## ordered SnTe₀.₈Se₀.₂ (space group R3̄m, no. 166), (0001)-oriented surface
ML-r2SCAN results
surface energy γ: 0.19 J/m2

## C₂₀H₁₀O₂ (space group C2/c, no. 15)
ML-r²SCAN+rVV10 results
hole effective mass m_p*: 5.1 mₑ

## Ca₂RuZn₄ (space group I4/mmm, no. 139), interstitial zinc diffusion, path: the easiest
ML-r²SCAN on a learned potential's paths results
migration energy: 0.41 eV

## amorphous Ti-Zn-Te-O (cation ratio Ti:Zn:Te = 64:20:16)
ML-r²SCAN+rVV10 results
remark: a learned potential made the glass
formation energy per atom: -2.69 eV atom⁻¹

## Sr₂Si₂As₃P (space group C2, no. 5), point defect V(P)
ML-DD-RSH-CAM results
remark: further charges may be stable
trap level E_t − E_v (0/−): 0.98 eV

## CaPtO₃ (space group P6₃22, no. 182)
ML-r2SCAN results
shear modulus G: 46.5 GPa

## ScPaV₂O₈ (space group Pmc2₁, no. 26)
ML-r2SCAN results
average electron effective mass: 4.4 mₑ

## Ga₆CuNi₂Rh₃ (space group Fd3̄m, no. 227)
ML-r2SCAN results
K_0: 174 GPa

## amorphous Si48Al28As24 oxide
an ML model of a learned potential results
mass density ρ_m: 2.60 g/cc

## SrO(100) grown on MoSe₂(0001)
ML-r²SCAN+rVV10 results
remark: this method failed a lab check
work of separation: 0.41 J/m2

## amorphous Al₀.₉Si₀.₁O₁.₁₃N₀.₂₈ gate dielectric on monolayer MoS₂
ML-r²SCAN with hybrid band edges results
remark: a learned potential made the glass; this method failed a lab check
conduction-edge offset (insulator relative to the semiconductor): 2.08 eV

## Y₂Pd₂Ge (space group C2/c, no. 15)
ML-r2SCAN results
K_0: 100 GPa